crystal, symmetry, functional, result
AgBi2O3F, P21/m, ML-r²SCAN+rVV10 and r²SCAN, α_e 2.59
ordered CaHf₀.₅Ti₀.₅As₂, P2/m, ML-r2SCAN, universal anisotropy index A^U 0.68